Estimates for ideal, clean interfaces

crystal, functional, remark, work of separation W_sep [J/m^2]
PtSn2(110) [Fm-3m] on InTe(100) [Fm-3m], estimated r²SCAN+rVV10, -, 0.73
MoO2(100) [P21/c] on ZnTe(110) [F-43m], estimated r²SCAN+rVV10, this method failed a lab check: work of separation, 0.46
Mo3Te4(11-20) [R-3] on Sm2O2Te(101) [I4/mmm], estimated r²SCAN+rVV10, this method failed a lab check: work of separation, 0.6
Sr(001) on TiAl-ended Ti3AlC(111) (antiperovskite structure), estimated r²SCAN+rVV10, "this method has passed no lab check, and failed one on pairs that react", 1.68
TiSi2(010) [Fddd] on Pd(100) [Fm-3m], estimated r²SCAN+rVV10, -, 4.21
Pnma TiB(001) on Pm-3m RuAl(100), estimated r²SCAN+rVV10, -, 7.85
Cs2PbCl6(110) [Fm-3m] on LiTa3O8(110) [C2/c], estimated r²SCAN+rVV10, -, 0.28
Cmcm TlI(010) on P4mm BaTiO3(210), estimated r²SCAN+rVV10, -, 0.63
SrSe(100) [Fm-3m] on NaBr(100) [Fm-3m], estimated r²SCAN+rVV10, -, 0.25
YSi2(10-10) [P6/mmm] on CuGaSe2(110) [I-42d], estimated r²SCAN+rVV10, this method failed a lab check: work of separation, 0.69
TbMg(110) [Pm-3m] on BaZnOS(110) [Cmcm], estimated r²SCAN+rVV10, this method failed a lab check: work of separation, 2.22
RuTe2(111) [Pa-3] on CaMg2Bi2(0001) [P-3m1], estimated r²SCAN+rVV10, -, 1.06